Estimates for ideal, clean interfaces

a film of rhombohedral RbYS2(10-11) on monoclinic As2Te3(001) was studied in surrogate r²SCAN+rVV10, where its work of separation equals 0.39 J/m2. P-3m1 Sm2O2Se(01-11) on R-3m NaTmS2(10-14) was studied in surrogate r²SCAN+rVV10, where its work of separation equals 1.01 J/m2. Within surrogate r²SCAN+rVV10, a film of hexagonal NbSi2(0001) on cubic YNi2(111) is found to have a work of separation of 3.63 J/m2. Within surrogate r²SCAN+rVV10, a film of cubic TiN(100) on rhombohedral CaPtF6(01-12) (remark: this method failed a lab check: work of separation) is found to have a work of separation of 1.85 J/m2. a film of cubic Ti3InN(110) on orthorhombic SrY2O4(100) was studied in surrogate r²SCAN+rVV10 (remark: this method failed a lab check: work of separation), where its work of separation equals 1.49 J/m2. a film of cubic YbHg(100) on orthorhombic HfSi2(010) was studied in surrogate r²SCAN+rVV10, where its work of separation equals 3.02 J/m2. a film of tetragonal Ti2N(111) on cubic SmRh(100) was studied in surrogate r²SCAN+rVV10, where its work of separation equals 4.22 J/m2. a film of hexagonal Hf(10-11) on hexagonal V2AlC(0001) was studied in surrogate r²SCAN+rVV10, where its work of separation equals 4.27 J/m2. Within surrogate r²SCAN+rVV10, P63/mmc Nd(0001) on Im-3m K(111) is found to have a work of separation of 0.55 J/m2. a film of cubic Mo(111) on tetragonal ZrH2(101) was studied in surrogate r²SCAN+rVV10, where its work of separation equals 2.85 J/m2. a film of hexagonal YB2(10-11) on tetragonal K2UO4(001) was studied in surrogate r²SCAN+rVV10 (remark: this method failed a lab check: work of separation), where its work of separation equals 0.73 J/m2. Within surrogate r²SCAN+rVV10, Hf(0001) in contact with baddeleyite-type ZrO2(001) (remark: this method failed a lab check: a work of adhesion's change between two substrates) is found to have a work of separation of 2.78 J/m2. Within surrogate r²SCAN+rVV10, Pm-3m MgAu(110) on P-3m1 HfS2(0001) (remark: this method failed a lab check: work of separation) is found to have a work of separation of 0.67 J/m2. a film of hexagonal Zr2InN(10-10) on rhombohedral Pd20Te7(11-20) was studied in surrogate r²SCAN+rVV10, where its work of separation equals 2.4 J/m2. Within surrogate r²SCAN+rVV10, a film of cubic Nb(110) on trigonal Ho2O2Se(01-11) (remark: this method failed a lab check: work of separation) is found to have a work of separation of 2.08 J/m2. Within surrogate r²SCAN+rVV10, Pm-3m Ti3InN(100) on F-43m CuI(110) (remark: this method failed a lab check: work of separation) is found to have a work of separation of 1.43 J/m2. Within surrogate r²SCAN+rVV10, a film of cubic Cu(100) on trigonal PbSb2O6(10-11) (remark: this method failed a lab check: work of separation) is found to have a work of separation of 1.57 J/m2. Within surrogate r²SCAN+rVV10, Hf(0001) in contact with Zr-terminated SrZrO3(010) (remark: this method failed a lab check: a work of adhesion's change between two substrates) is found to have a work of separation of 2.03 J/m2. Pbcn MgTe2O5(001) on Fm-3m BaF2(111) was studied in surrogate r²SCAN+rVV10, where its work of separation equals 0.21 J/m2. Within surrogate r²SCAN+rVV10, Fm-3m Al(111) on Pnma Sr2Ge(010) (remark: this method failed a lab check: work of separation) is found to have a work of separation of 1.38 J/m2. Im-3m W(100) on Fm-3m BaF2(110) was studied in surrogate r²SCAN+rVV10 (remark: this method failed a lab check: work of separation), where its work of separation equals 0.98 J/m2. Within surrogate r²SCAN+rVV10, a film of hexagonal Ti3Se4(10-10) on tetragonal Pt2Si(112) is found to have a work of separation of 1.8 J/m2. a film of cubic BeSe(110) on orthorhombic RuSb2(110) was studied in surrogate r²SCAN+rVV10, where its work of separation equals 0.5 J/m2. a film of trigonal Ta2N(11-2-1) on rhombohedral GaGeTe(0001) was studied in surrogate r²SCAN+rVV10 (remark: this method failed a lab check: work of separation), where its work of separation equals 1.05 J/m2.